# ML estimates (not calculations)

[ML-r²SCAN] Sc₂HfCo₄Zn (space group R-3m): estimated energy band gap = 0.00 eV
[ML-r²SCAN] K₂ZrTl₂SnF₁₂ (space group P2₁/c): estimated energy band gap = 5.25 eV
[ML-r²SCAN] Ba3Ga2Sn4 (space group C2/m): estimated energy band gap = 0.00 eV
[ML-r²SCAN] Ra₂YPuO₆ (space group Fm-3m): estimated energy band gap = 1.36 eV
[ML-r²SCAN] Ca₂Pr₂MgN₄ (space group Cm) (remark: 4f levels left out): estimated energy band gap = 0.94 eV
[ML-r²SCAN] S₄PtIn₅ (space group P4/mmm): estimated energy band gap = 0.00 eV
[ML-r2SCAN+rVV10] Cs₂ThSe₃ (space group C2/m): estimated energy band gap = 2.78 eV
[ML-r²SCAN] La₂C₂P (space group C2/m): estimated energy band gap = 0.00 eV